Compound  Symmetry  Functional  Result
InGe$_3$Al$_3$  Pm, #6  ML-DFT (r2SCAN)  cohesive energy 3.56 eV/atom
SiGdZn$_2$O$_5$  Pmma, #51  ML-r2SCAN+U  largest spin moment within a sphere 6.93 μB